At the ML-r2SCAN+rVV10 with HSE06 band edges level, the cadmium sulfide (11-20) [P63mc]/copper aluminum diselenide (101) [I-42d] heterojunction shows a valence-band offset (CdS minus CuAlSe2) of -1.00 eV.
According to ML-r2SCAN+rVV10 with HSE06 band edges, Fm-3m KCl(110) on P2/c ScTaO4(110), fit 2 has a valence-band offset (KCl minus ScTaO4) of -0.05 eV.
According to ML-r2SCAN+rVV10 with HSE06 band edges, I-42d CuAlS2(101) on R-3m Ba3As2O8(0001) has a valence-band offset (CuAlS2 minus Ba3As2O8) of 0.19 eV.
At the ML-r2SCAN+rVV10 with HSE06 band edges level, the scandium chloride (0001) [R-3]/silicon(100) [Fd-3m] heterojunction shows a valence-band offset (ScCl3 minus Si) of -3.66 eV.
At the ML-r2SCAN+rVV10 with HSE06 band edges level, P-3m1 HfS2(0001) on Pnma Sb2Se3(100) shows a valence-band offset (HfS2 minus Sb2Se3) of -1.22 eV.
At the ML-r2SCAN+rVV10 with HSE06 band edges level, the bismuth oxyfluoride (001) [P4/nmm]/Hf2N2S(0001) [P-3m1] heterojunction, fit 2 shows a valence-band offset (BiOF minus Hf2N2S) of -2.85 eV.
At the ML-r2SCAN+rVV10 with HSE06 band edges level, the tin monosulfide (100) [Pnma]/InGaO3(11-20) [P63/mmc] heterojunction shows a valence-band offset (SnS minus InGaO3) of 2.67 eV.
At the ML-r2SCAN+rVV10 with HSE06 band edges level, the RbLuS2(10-11) [R-3m]/strontium pyroniobate (010) [Cmc21] heterojunction shows a valence-band offset (RbLuS2 minus Sr2Nb2O7) of 2.31 eV.
At the ML-r2SCAN+rVV10 with HSE06 band edges level, F-43m ZnSe(100) on I41/amd ScVO4(101) shows a valence-band offset (ZnSe minus ScVO4) of 2.91 eV.
According to ML-r2SCAN+rVV10 with HSE06 band edges, the molybdenum ditelluride (0001) [P63/mmc]/calcium iodide (0001) [P-3m1] heterojunction has a valence-band offset (MoTe2 minus CaI2) of 1.78 eV.
According to ML-r2SCAN+rVV10 with HSE06 band edges, the AgYTe2(100) [P-421m]/ceria(111) [Fm-3m] heterojunction has a valence-band offset (AgYTe2 minus CeO2) of 2.30 eV.
At the ML-r2SCAN+rVV10 with HSE06 band edges level, the HZO(101) [P-1] [baddeleyite (-101)]/KHoS2(0001) [R-3m] heterojunction (remark: 4f levels left out) shows a valence-band offset (HfZrO4 minus KHoS2) of -4.42 eV.
According to ML-r2SCAN+rVV10 with HSE06 band edges, the LaCuO2(01-12) [R-3m]/silver aluminum selenide (101) [I-42d] heterojunction has a valence-band offset (LaCuO2 minus AgAlSe2) of -0.62 eV.
According to ML-r2SCAN+rVV10 with HSE06 band edges, the Sr2In2O5(100) [Ima2]/CaMg2Sb2(10-11) [P-3m1] heterojunction has a valence-band offset (Sr2In2O5 minus CaMg2Sb2) of -1.25 eV.
According to ML-r2SCAN+rVV10 with HSE06 band edges, the silver bromide (110) [Fm-3m]/tungsten disulfide (0001) [P63/mmc] heterojunction has a valence-band offset (AgBr minus WS2) of -0.56 eV.
According to ML-r2SCAN+rVV10 with HSE06 band edges, the Ag2SiS3(001) [P21/c]/Al2Ge2O7(100) [C2/c] heterojunction has a valence-band offset (Ag2SiS3 minus Al2Ge2O7) of 2.77 eV.